# A fitted model's guesses for real and hypothetical materials (not calculations)

| formula | symmetry | theory | remark | gap slope with pressure [meV/GPa] |
|---|---|---|---|---|
| orthorhombic Mo3TeO8 | Cmc21 | ML-r2SCAN+U | - | -57 |
| monoclinic ScS2 | P2/c | ML-r2SCAN+rVV10 | - | -38 |
| monoclinic Si2H8Cl2N4NiS2 | Cc | ML-r2SCAN+rVV10 | - | -30 |
| rhombohedral BiSbTe3 | R3m | ML-r2SCAN+rVV10 | - | -145 |
| monoclinic PbVO2(IO4) | P21/c | ML-DFT (r2SCAN) | - | -58 |
| triclinic CsK2NaTi2O6 | P1 | ML-DFT (r2SCAN) | - | 28 |
| triclinic Mg4CrN4 | P-1 | ML-DFT (r2SCAN) | - | -2 |
| monoclinic Li4Sn3PbF12 | P21 | ML-DFT (r2SCAN) | - | -93 |
| tetragonal Cd2CuGe2O7 | P-421m | ML-DFT (r2SCAN) | - | 1 |
| tetragonal Cs3Ga13As10 | P42/mmc | ML-DFT (r2SCAN) | - | 24 |
| orthorhombic GaSi2Ge2H8Cl3O | Cmc21 | ML-r2SCAN+rVV10 | - | -168 |
| Ba3Ra3HfZrS10 | P1 | ML-r2SCAN+rVV10 | - | -36 |
| CaTi(BO3)2 | R-3 | ML-DFT (r2SCAN) | - | 21 |
| tetragonal Ca4Ga6CrO16 | I-4 | ML-DFT (r2SCAN) | - | 9 |
| Sc2DyRuO6 | P21/c | ML-DFT (r2SCAN) | 4f levels left out | -3 |
| tetragonal FrBi3Pd2BrO7F5 | I41/a | ML-DFT (r2SCAN) | - | 4 |
| monoclinic Ca2Tm2Cu5O10 | P21/c | ML-r2SCAN+U | 4f levels left out | 0 |
| Cd6Si3Sb4P8 | P-3 | ML-DFT (r2SCAN) | - | 6 |
| monoclinic YKO4 | C2/c | ML-DFT (r2SCAN) | - | 22 |
| triclinic C35H24N2S14Rh2 | P-1 | ML-r2SCAN+rVV10 | - | -14 |
| BaRaAg2Bi2Te6 | Pmmn | ML-r2SCAN+rVV10 | - | 6 |
| orthorhombic Ba4Ca3P4Au2 | Pnma | ML-r2SCAN+rVV10 | - | -9 |
| triclinic SiGeAs8S16 | P-1 | ML-DFT (r2SCAN) | - | -52 |
| monoclinic BiScO4 | P2/c | ML-DFT (r2SCAN) | - | 34 |